BaIr5B3 in P1, triclinic / ML-r2SCAN / shear modulus: 83 GPa
Ag2ZnSnTe2S2 in C2, monoclinic, (210) surface plane / ML-RPBE / CO adsorption energy using the revised PBE functional of Hammer, Hansen and Nørskov: -0.20 eV
In0.25Al0.125Ga0.625As/Al0.25Ga0.75As0.5625Sb0.4375 heterojunction (substrate: InP(001)) / ML-HSE06 + SOC (remark: this method failed a lab check) / valence-band offset (In0.25Al0.125Ga0.625As minus Al0.25Ga0.75As0.5625Sb0.4375): -0.23 eV
K3AuI2 in Immm, orthorhombic / ML-r2SCAN+rVV10 / electron effective mass m*: 0.78 m_e